A fitted model's guesses for possibly hypothetical materials (not calculations).

ML-r2SCAN+rVV10 gives the (10-11) surface of ScBr3 (space group P63/mmc) an ionization potential of 7.14 eV.

ML-r2SCAN with HSE06 band edges predicts that MoAl5 on β-Ga2O3(100) (remark: this method failed a lab check) has an electron barrier of -0.04 eV.

ML-r2SCAN+rVV10 with HSE06 band edges gives bixbyite Dy2O3(110) with a cubic ScPt3(110) overlayer (remark: this method failed a lab check; 4f levels left out) an electron barrier of 1.82 eV.

ML-r2SCAN meta-GGA gives triclinic Ti4FeB4Pd (space group P-1) a formation energy of -0.76 eV/atom.

ML-DFT (PBEsol) predicts that NbZr2C2 (space group P-3m1) has a shear modulus of 85 GPa.

ML-r2SCAN meta-GGA predicts that triclinic BaMg2MnTe4 (space group P-1) (temperature: 300 K) has an isotopically pure lattice thermal conductivity of 0.81 W/(m K).

ML-HSE06+SOC predicts that In0.625Ga0.375As0.6875P0.3125/In0.625Al0.375As0.8125P0.1875 on InP(001) (remark: this method failed a lab check) has a hole barrier from the first layer into the second of 0.15 eV.

ML-r2SCAN meta-GGA predicts that tetragonal HfZr2Ni2 (space group P4/mbm) has a formation energy of -0.32 eV/atom.

ML-r2SCAN meta-GGA predicts that neutral V_O in triclinic BAsO3 (space group P-1) (O-rich chemical potentials) has a formation energy of 4.01 eV.

ML-r2SCAN+rVV10 predicts that a trigonal BaMg2P2(0001)/rhombohedral MgTiO3(0001) stack (remark: this method failed a lab check) has a work of separation of 1.41 J/m².

ML-r2SCAN with HSE06 band edges gives Mg on Be's site in MgBeGe2P4 (space group I-4) (in the growth that favours it most) (remark: further charges may be stable) a formation energy with Fermi level in mid gap of 0.07 eV.

ML-r2SCAN+rVV10 gives amorphous Hf77Si15Zr8 oxynitride with 12% N (remark: a learned potential made the glass) a density of 8.30 g/cm³.

an ML model of a learned potential predicts that amorphous silicon yttrium oxynitride (Si0.55Y0.45O1.645N0.087) has a density of 3.72 g/cm³.

ML-r2SCAN+rVV10 gives P4/mmm FeNi(101) on Fm-3m RbH(100) (remark: this method failed a lab check) a work of separation of 0.91 J/m².

ML-r2SCAN+rVV10 predicts that hexagonal LaYTeSe4 (space group P6_522) has a bulk modulus of 54 GPa.

ML-r2SCAN with hybrid band edges gives amorphous Zn0.7Sr0.3O1 on GaN (remark: a learned potential made the glass; this method failed a lab check) an electron barrier of 0.02 eV.